Machine-learning estimates, not calculations

Calculations on the (V_O–C_Ge) defect complex in quartz-type germanium(IV) oxide with surrogate HSE06 hybrid DFT (remark: shallow levels aren't counted) yield a (0/2+) transition level above the valence band of 3.4 eV.
Calculations on the (Ga_O–B_Al) defect complex in θ-aluminum(III) oxide [C2/m, no. 12] with ML-estimated HSE06 hybrid DFT (remark: shallow levels aren't counted) yield a (+/3+) transition level above the valence band of 2.66 eV.
With estimated HSE06 hybrid DFT, we obtain for the (H_i–Se_O) defect complex in monoclinic hafnium(IV) oxide [P21/c, no. 14] (remark: shallow levels aren't counted) a (3+/5+) transition level above the valence band of 0.91 eV.